Predictions of a model fitted to DFT (not first-principles results)

| crystal | space group | functional | mean electron mass [electron masses] |
|---|---|---|---|
| Cs₂PbGeBr₆ | #225 | ML-r2SCAN+rVV10 | 0.22 |
| FeBr₂Cl | #111 | ML-r2SCAN+U+rVV10 | 12 |
| Eu₂GeO₄(CO₃) | #2 | ML-r2SCAN meta-GGA | 26 |
| Ba₃Al₃N₅ | #198 | ML-r2SCAN meta-GGA | 1.1 |
| ordered Ge₀.₁₂₅Si₀.₈₇₅ | #199 | ML-r2SCAN meta-GGA | 0.4 |
| NaNS2O4F2 | P21/c | ML-r2SCAN meta-GGA | 0.7 |
| Ca₃Ta₄O₁₂F₂ | #166 | ML-r2SCAN meta-GGA | 0.9 |
| CsFe₄Se₄ | #146 | ML-r2SCAN+rVV10 | 8 |